Estimated by a model fitted to DFT

* monoclinic HfO2, complex of one B atom in place of a host Hf atom and substitutional Al on the Hf site at nearest-neighbour separation: estimated HSE06 pair binding energy for a Fermi level at mid-gap 0.32 eV
* sapphire (Al2O3), interstitial K next to the Nb-on-Al substitution: ML-HSE06 binding energy (Fermi level at the conduction band's bottom) 1.24 eV
* 4H-SiC, Ge on Si's site next to Mg on C's site: ML-predicted HSE06 binding energy of the -2 complex 0.01 eV
* HfZrO4 (space group Pc), nearest-neighbour pair of an extra Li atom between lattice sites and the V_Hf defect, an ordered alloy: estimated HSE06 binding energy (attraction positive) for v_Hf(-4) + Li_i(+1) → v_Hf–Li_i(-3) 2.79 eV